Estimates, from a fitted model

# ML-estimated high-frequency dielectric constant; ML-estimated band gap [electronvolts]; ML-estimated volume per atom V₀ [Å³ per atom]; ML-estimated modulus of elasticity [GPa]
C₂IrO₆ 4.03 1.73 12.1 60
Tb₈Zn₃Cu₂O₁₇ 4.24 2.36 12.9 161
K₃Co₂F₉ 2.22 2.68 14.3 46.7
Cu₀.₉₂Co₀.₀₈O 7.7 1.38 10.4 100
Sc₃Al₅O₁₂ 3.43 6.19 9.9 296
K₂Na₃TiCl₉ 2.64 3.16 27 21.4
Ti₀.₂₀₁₄Hf₀.₈₀₅₆Se₂ 10.5 0.59 24 56
Cd₂Te₂PdS 9.7 0.77 26 44.0